Surrogate-model predictions

1. La2O2S (01-11) on top of CaZn2As2 (10-11): ML-predicted r2SCAN+rVV10 work of separation 1.17 J/m²
2. RhSi (110) on top of Pt (110): ML-predicted r2SCAN+rVV10 work of separation 4.35 J/m²
3. YPo (100) on top of Cu (111): ML-predicted r2SCAN+rVV10 work of separation 1.65 J/m²
4. P63/mmc Zr2InN(10-10) on Pbam Y4C5(010): ML-predicted r2SCAN+rVV10 work of separation 2.06 J/m²
5. HoHg (110) on top of V2C (110): ML-predicted r2SCAN+rVV10 work of separation 3.3 J/m²
6. Nb5Se4 (100) on top of PdCoO2 (01-12): ML-predicted r2SCAN+rVV10 work of separation 0.75 J/m²
7. Sn (100) on top of MgAu (110): ML-predicted r2SCAN+rVV10 work of separation 1.3 J/m²
8. Cmce Ga(111) on I41md NbAs(101): ML-predicted r2SCAN+rVV10 work of separation 2.25 J/m²
9. Mo2N (101) on top of NiAl (110): ML-predicted r2SCAN+rVV10 work of separation 3.96 J/m²
10. Pm-3m AuZn(100) on I4/mmm In(110): ML-predicted r2SCAN+rVV10 work of separation 1.7 J/m²
11. BaO2 (110) on top of SrY2O4 (101): ML-predicted r2SCAN+rVV10 work of separation 0.55 J/m²
12. WC (10-10) on top of TmIn3 (100): ML-predicted r2SCAN+rVV10 work of separation 3.06 J/m²
13. Sr3Sn2O7 (100) on top of Co3O4 (100): ML-predicted r2SCAN+rVV10 work of separation 2.06 J/m²
14. TaIrTe4 (001) on top of hexagonal ZnS (0001)A: ML-predicted r2SCAN+rVV10 (remark: this method failed a lab check: work of separation) work of separation 0.3 J/m²
15. MnIr (110) on top of Cu2SnTe3 (101): ML-predicted r2SCAN+rVV10 work of separation 2.33 J/m²
16. Cd (10-10) on top of Bi2TeO6 (110): ML-predicted r2SCAN+rVV10 (remark: this method failed a lab check: work of separation) work of separation 1.54 J/m²